# A fitted model's guesses for known or invented materials (not simulated directly)

crystal	symmetry	case	method	remark	result
ordered In0.75Al0.25Ge	P4/mmm	-	ML-r2SCAN meta-GGA	-	predicted bandgap energy 0.0 eV
Rb2AgF4	Cmce	-	ML-r2SCAN meta-GGA	-	electron effective mass m* 2.2 mₑ
Ga3Co4Zr	P4/mmm	-	ML-r2SCAN meta-GGA	without LO-TO splitting	maximum zone-center phonon frequency (no LO-TO splitting) 281 1/cm
K3AsBr6	P2_1/c	-	ML-r2SCAN+rVV10	-	electron effective mass m* 1.7 mₑ
CaRa2B6Se12	R-3	evaluated at temperature T = 300 K	ML-r2SCAN meta-GGA	-	monoisotopic lattice thermal conductivity 0.5 W m-1 K-1
C11H10ClN3O	P-1	-	ML-r2SCAN+rVV10	-	predicted bandgap energy 3.0 eV
TiTh2N2	R-3m	(01-18) surface	ML-r2SCAN meta-GGA	-	surface energy σ 1.2 J m⁻²
In0.875Ga0.125As/InAs0.25P0.75 heterojunction, coherently strained to (001)-oriented In0.375Al0.625As	-	-	ML-HSE06+SOC	this method failed a lab check	band offset CBM(InAs0.25P0.75) − CBM(In0.875Ga0.125As) 0.3 eV
a-SiO2-HfO2 (33 mol% HfO2, balance SiO2)	-	-	ML-r2SCAN+rVV10	a learned potential made the glass	Young's modulus 75 GPa
LiMnBe4NiPd2	P-1	-	ML-r2SCAN meta-GGA	-	ωp 3.5 eV
a-Al2O3-Y2O3-B2O3 (21 mol% Y2O3 and 16 mol% B2O3, balance Al2O3)	-	-	ML-r2SCAN+rVV10	a learned potential made the glass	density 3.5 g/cc
In3AuAm3O8	P4_2cm	-	ML-r2SCAN meta-GGA	-	bulk modulus B0 114 GPa
BaSiO3	Fd-3m	O migration by the vacancy mechanism, charge: -2, path: the easiest	ML-HSE06 on a learned potential's paths	-	migration energy barrier 0.6 eV
YPtSb(110)/trigonal SiO2(01-11) interface	-	-	ML-r2SCAN+rVV10 with HSE06 band edges	-	band offset VBM(YPtSb) − VBM(SiO2) 5.1 eV
film of Pd3Fe on a-ZrO2	-	-	ML-r2SCAN meta-GGA	a learned potential made the glass	work of separation W_sep without relaxation 1.2 J m⁻²
CuIn12Si16P3	P1	-	ML-r2SCAN meta-GGA	-	ε(0) 16